Estimated by a model fitted to DFT

Within ML-predicted r²SCAN+rVV10, the Fd$\bar{3}$m LiZn(100)/I$\bar{4}$2d CdSiAs$_2$(110) interface (remark: this method failed a lab check: work of separation) is found to have a work of separation of 1.3 J/m2.

Within ML-predicted r²SCAN+rVV10, the Cmcm CaAg(001)/P6$_3$/mmc Hf(10$\bar{1}$0) interface is found to have a work of separation of 2.1 J/m2.

Ir(001) in contact with C54-structured TiSi$_2$(001) was studied in ML-predicted r²SCAN+rVV10 (remark: this method has passed no lab check, and failed one on pairs that react), where its work of separation equals 5.6 J/m2.

RuAl(110) in contact with IrSi(011) was studied in ML-predicted r²SCAN+rVV10 (remark: this method has passed no lab check, and failed one on pairs that react), where its work of separation equals 4 J/m2.

P-6m2 LiPd(10-11) on Pm-3m PrMg(100) was studied in ML-predicted r²SCAN+rVV10, where its work of separation equals 2 J/m2.

Fm-3m ScSb(100) on F-43m ZnS(110) was studied in ML-predicted r²SCAN+rVV10 (remark: this method failed a lab check: work of separation), where its work of separation equals 0.4 J/m2.

Within ML-predicted r²SCAN+rVV10, the Fd$\bar{3}$m YRh$_2$(110)/Cc Cu$_2$SiSe$_3$(010) interface (remark: this method failed a lab check: work of separation) is found to have a work of separation of 2.6 J/m2.

the P4/mmm MnAl(001)/Pm$\bar{3}$m Ti$_3$InN(100) interface was studied in ML-predicted r²SCAN+rVV10, where its work of separation equals 3.6 J/m2.

the P$\bar{3}$m1 Sc$_2$C(10$\bar{1}$0)/Pm$\bar{3}$m ScAl$_3$(111) interface was studied in ML-predicted r²SCAN+rVV10, where its work of separation equals 1.9 J/m2.

Within ML-predicted r²SCAN+rVV10, Be(0001) in contact with ReB$_2$(10$\bar{1}$0) (remark: this method has passed no lab check, and failed one on pairs that react) is found to have a work of separation of 4.4 J/m2.

Within ML-predicted r²SCAN+rVV10, Pm-3m TmIn3(111) on P6422 TaSi2(0001) is found to have a work of separation of 2.4 J/m2.

Cmcm Pd3S(110) on P63/mmc Hf(10-11) was studied in ML-predicted r²SCAN+rVV10, where its work of separation equals 4.6 J/m2.

Within ML-predicted r²SCAN+rVV10, the P4$_2$/mnm GeO$_2$(100)/F$\bar{4}$3m CuI(110) interface is found to have a work of separation of 0.4 J/m2.

Within ML-predicted r²SCAN+rVV10, the Fm$\bar{3}$m Cu(100)/P$\bar{6}$m2 NbN(10$\bar{1}$2) interface is found to have a work of separation of 3.4 J/m2.

Within ML-predicted r²SCAN+rVV10, I4/mmm In(101) on Pbca ZnSb(001) (remark: this method failed a lab check: work of separation) is found to have a work of separation of 0.7 J/m2.

the P6$_3$/mmc Er(0001)/P$\bar{3}$m1 ZrTe$_2$(0001) interface was studied in ML-predicted r²SCAN+rVV10, where its work of separation equals 1.9 J/m2.